Machine-learning estimates, not calculations

Formula & Symmetry & Case & Theory & Remark & Transition level above valence band (+5/+3) [eV] \\
\hline
polar orthorhombic HfO2 & Pca21 & pair made of a substitutional S impurity at the O site and a substitutional Ta impurity at the Hf site & ML-estimated hybrid DFT (HSE06) & shallow levels aren't counted & 1.28 \\